Estimated by a model fitted to DFT

Compound	Functional	Remark	Result
film of BiSe2(100) (C2/m) on TaRuSb(110) (F-43m)	surrogate r2SCAN+rVV10	-	work of separation per unit area 2.6 J m⁻²
film of PdCoO2(01-15) (R-3m) on BaMg2Bi2(0001) (P-3m1)	surrogate r2SCAN+rVV10	this method failed a lab check: work of separation	work of separation per unit area 2.2 J m⁻²
film of LaMg3(111) (Fm-3m) on TiW(111) (Fd-3m) [bcc (111)]	surrogate r2SCAN+rVV10	-	work of separation per unit area 2.9 J m⁻²
film of Be2C(111) (Fm-3m) on BaSb2O6(10-11) (P-31m)	surrogate r2SCAN+rVV10	-	work of separation per unit area 1.3 J m⁻²
film of Cu2ZnGeTe4(100) (I-4) on NaBr(100) (Fm-3m)	surrogate r2SCAN+rVV10	-	work of separation per unit area 0.2 J m⁻²
I-42d ZnSnP2(110) on Pnma SrSnO3(001)	surrogate r2SCAN+rVV10	-	work of separation per unit area 1.4 J m⁻²
Sr(111) on Mg-ended KMgF3(001) (cubic perovskite structure)	surrogate r2SCAN+rVV10	this method failed a lab check: a work of adhesion's change between two substrates	interface separation energy 0.4 J m⁻²
film of Ni2Si(001) (Pnma) on Si2N2O(010) (Cmc21)	surrogate r2SCAN+rVV10	this method failed a lab check: work of separation	work of separation per unit area 2.4 J m⁻²